Learned estimates of DFT results for materials that may not exist

orthorhombic Cu4ZnFeSn2S8 (Amm2) by ML-r²SCAN and HSE06 => low-frequency dielectric constant 10.4
monoclinic MoO3 (P2_1/m), H_i defect by ML-HSE (remark: further charges may be stable) => trap level Et − Ev (0/1-) 3.30 eV
a-As12Sb23Si11S54 by an ML model of a learned potential => density 3.27 g/cm^3
a-Ge32Te53Se15 by an ML model of a learned potential => density 5.05 g/cm^3
monoclinic BiTa3O9 (P2_1/m) by ML-r²SCAN+rVV10 => shear modulus G 82 GPa
orthorhombic ordered AlTe0.5Se2.5 (P2_12_12) by ML-r²SCAN+rVV10 => estimated Eg 1.32 eV
tetragonal SnO(001) with a cubic Rb3AuO(110) overlayer by ML-r²SCAN+rVV10 (remark: this method failed a lab check) => work of separation W_sep 0.23 J m-2
cubic Y3PbC (Pm-3m) by ML-r²SCAN => shear modulus G 65 GPa
tetragonal La2ZrPt3Si4 (P-4m2) by ML-r²SCAN => bare plasma frequency ωpl 3.17 eV
ErSi/BP(110) metal-semiconductor junction by ML-r²SCAN => γ_int 0.69 J m-2
orthorhombic Ba2In3BiSe4S3O (F222) by ML-r²SCAN+rVV10 => shear modulus G 18.9 GPa
monoclinic AgMgGaTe3 (Cm), Mg_Ag defect by ML-r²SCAN+rVV10 with HSE06 band edges (remark: further charges may be stable) => trap level Et − Ev (1+/0) 1.09 eV
BaSr11Fe8O24 (Cm) by ML-HSE => estimated Eg 3.52 eV
ZrIr (Pm-3m), (100) surface by ML-r²SCAN => WF 4.41 eV
Al0.625Ga0.375As/Al0.8125Ga0.1875As on AlAs(001) by ML-HSE06 + spin-orbit coupling (remark: this method failed a lab check) => CBO (Al0.8125Ga0.1875As − Al0.625Ga0.375As) -0.10 eV
amorphous 33.7HfO2-29.3TeO2-28.3ZrO2-8.7La2O3 (mol%) by ML-r²SCAN+rVV10 (remark: a learned potential made the glass) => density 6.60 g/cm^3
rhombohedral BaMg2(PO4)2 (R-3m) by ML-r²SCAN => r2SCAN-calculated ε_inf 2.78
TiN(110) contact to ML Sb2Te3 by ML-r²SCAN+rVV10 with HSE06 band edges (remark: this method failed a lab check) => electron Schottky barrier -0.36 eV
tetragonal ordered HgGa2Ge0.5Si0.5Sb4 (P-42m), (102) surface by ML-r²SCAN => surface energy σ 0.49 J m-2
monoclinic Na3GaCr2S6 (C2/m), V_S defect by ML-DD-RSH-CAM (remark: further charges may be stable) => trap level Et − Ev (1+/0) 2.04 eV
amorphous Ge20As16S64 by an ML model of a learned potential => density 2.62 g/cm^3
bilayer BiS2 by ML-r²SCAN+rVV10 (remark: this method failed a lab check) => ideal work of separation 0.374 J m-2
trigonal NiHfF6 (P-31c), (0001) surface by ML-r²SCAN+rVV10 => IP 8.74 eV
Ge2HfZrO6 (P21/c) by ML-r²SCAN => electron effective mass 0.97 m_0
monolayer MoSSe (S side down) on IrTe2 by ML-r²SCAN+rVV10 => unrelaxed W_sep 0.32 J m-2
LaSi on Ge(110) by ML-r²SCAN => γ_int -0.41 J m-2
MoNi4/Si(100) metal-semiconductor junction by ML-r²SCAN => γ_int -0.64 J m-2
orthorhombic Sc3Co2W3 (Cmcm) by ML-r²SCAN => bulk modulus B0 144 GPa
a-Ge24Si4Sb5Se60Te7 by an ML model of a learned potential => density 4.14 g/cm^3
orthorhombic NbBr2Cl (Pmmn) by ML-r²SCAN+U+rVV10 => estimated Eg 0.79 eV
tetragonal LuAgP2 (P4/nmm) by ML-r²SCAN => bulk modulus B0 97 GPa
NbPd3/α-Ga2O3(0001) metal-semiconductor junction by ML-r²SCAN with HSE06 band edges (remark: this method failed a lab check) => electron Schottky barrier 0.83 eV